Machine-learning estimates, not calculations

Calculations on Pm-3m Sr3SnO (100) deposited on Pm-3m HoTl (100) with surrogate r2SCAN+rVV10 yield a work of separation of 1.91 J/m².
Calculations on Fm-3m VN (100) deposited on P-6m2 MoP (10-10) with surrogate r2SCAN+rVV10 yield a work of separation of 1.78 J/m².
With surrogate r2SCAN+rVV10, we obtain for a Bi (0001) coating on corundum-structured In2O3 (01−12) (remark: this method failed a lab check: a work of adhesion's change between two substrates) a work of separation of 0.59 J/m².
Calculations on Fm-3m BaS (100) deposited on I4/mmm Sr4As2O (101) with surrogate r2SCAN+rVV10 yield a work of separation of 0.75 J/m².
Calculations on P63/mmc Lu (0001) deposited on P63/mmc NiSb (10-11) with surrogate r2SCAN+rVV10 yield a work of separation of 3.6 J/m².
With surrogate r2SCAN+rVV10, we obtain for P-4m2 Ga2AsP (001) [zincblende (100)] deposited on P4/nmm PbClF (001) a work of separation of 0.55 J/m².
With surrogate r2SCAN+rVV10, we obtain for P4/mbm Ta3B2 (110) deposited on Fm-3m CaO (100) (remark: this method failed a lab check: work of separation) a work of separation of 1.49 J/m².
With surrogate r2SCAN+rVV10, we obtain for R-3m PtCoO2 (0001) deposited on Pm-3m UO3 (100) (remark: this method failed a lab check: work of separation) a work of separation of 2.01 J/m².
Calculations on P-62m CaAgAs(0001) on I4/mmm Ba2PbO4(112) with surrogate r2SCAN+rVV10 yield a work of separation of 1.58 J/m².
With surrogate r2SCAN+rVV10, we obtain for P21/c Co2Al9 (001) deposited on F-43m ScNiSb (110) (remark: this method failed a lab check: work of separation) a work of separation of 2.35 J/m².
Calculations on Cmcm SrSn (001) deposited on Pnma ZrPtGe (101) with surrogate r2SCAN+rVV10 yield a work of separation of 1.75 J/m².
Calculations on Pmmn Cu3Ge (100) deposited on Pna21 MgSiN2 (100) with surrogate r2SCAN+rVV10 (remark: this method failed a lab check: work of separation) yield a work of separation of 1.5 J/m².
Calculations on Fm-3m NaBr (110) deposited on I4/mmm Bi2O2Te (103) with surrogate r2SCAN+rVV10 yield a work of separation of 0.4 J/m².
Calculations on I4/mcm Ta2Ni(101) on Cmcm Pd3S(111) with surrogate r2SCAN+rVV10 yield a work of separation of 4.73 J/m².
With surrogate r2SCAN+rVV10, we obtain for P4/mmm CoPt(001) on F-43m CdTe(100) (remark: this method failed a lab check: work of separation) a work of separation of 2.03 J/m².
Calculations on P63/mmc Ru (10-10) deposited on I4/mcm CoSn2 (110) with surrogate r2SCAN+rVV10 yield a work of separation of 3.89 J/m².